Estimates, from a fitted model

# ML-estimated enthalpy of formation ΔH_f [eV/at.]; ML-estimated volume per atom [Å³/atom]; ML-estimated room-temperature thermal conductivity [W/(m K)]; ML-estimated Debye temperature [kelvins]; ML-estimated bulk modulus K [GPa]
silver arsenide (Ag<sub>3</sub>As) = 0.03 17.70 20.9 195 86
Cd<sub>2</sub>Si = 0.02 21.9 7.4 273 63
Rb<sub>2</sub>TeF<sub>6</sub> = -2.57 18.12 0.81 190 19.2
In<sub>7</sub>S<sub>10</sub> = -0.74 23.3 2.45 240 61
Y<sub>0.01</sub>Gd<sub>0.99</sub>CoO<sub>2.968</sub> = -2.60 10.54 5.1 473 182
Co<sub>2</sub>Ir<sub>7</sub>O<sub>18</sub> = -0.91 10.55 51 432 270
As0.94CuH4O5.5P0.06 = -1.15 9.68 2.66 392 42.1
W<sub>0.5</sub>Mo<sub>1.5</sub>H<sub>0.94</sub> [C222, orthorhombic] = -0.01 11.28 42.9 422 254
antimony sulfochloride (SbSCl) = -0.62 25.1 1.24 186 24.3
In2(SiN2)3 = -0.81 11.92 14.9 595 184
As<sub>2</sub>MoP<sub>2</sub>Sc<sub>2</sub> = -0.98 17.59 4.83 405 121
Ba4Bi6O13 = -1.93 18.73 1.25 206 37.0
sodium hexafluoroplatinate (Na<sub>2</sub>PtF<sub>6</sub>) = -2.27 12.99 1.81 271 34.1
Rb<sub>2</sub>I<sub>2</sub>PtBr<sub>4</sub> = -1.06 34.5 0.52 122 15.1
RhAuF<sub>6</sub> [Fm-3m, cubic] = -1.33 13.45 2.89 220 33.3
Cs<sub>2</sub>RbGdBr<sub>6</sub> = -2.15 41.2 0.60 124 14.5
AlClS = -1.59 22.9 3.09 268 18.6
Cs2NaLaF6 = -3.59 19.64 0.96 241 33.3
SrFe<sub>2</sub>HCF<sub>3</sub> = -1.89 12.53 2.47 370 66
GdCr<sub>3</sub>(NO<sub>3</sub>)<sub>4</sub> = -1.42 12.09 2.20 392 63
La<sub>2</sub>Ga<sub>17</sub> = -0.32 19.42 20.5 295 71
CeSi<sub>2</sub>O<sub>6</sub> = -3.31 13.26 5.7 470 94
AlBrO = -2.54 18.42 5.6 321 36.7
Pr3P5O12 = -2.80 14.57 2.72 368 65
TaSi = -0.51 15.13 25.3 406 217
Hg<sub>4</sub>I<sub>6</sub>O = -0.38 35.3 0.352 88.9 17.5
Gd5Sn4 = -0.83 28.4 1.38 214 59
Na7NbN4 = -0.49 15.37 2.90 424 54
Sr<sub>3</sub>Zr<sub>2</sub>O<sub>7</sub> = -3.56 14.65 2.60 521 138
La3YbF12 = -4.36 13.76 2.13 341 87
Ag<sub>2</sub>As<sub>2</sub>HfSe<sub>6</sub> = -0.50 23.7 0.450 184 37.6
SiPb<sub>4</sub>S<sub>4</sub>N<sub>4</sub> = -0.11 20.9 1.40 187 36.6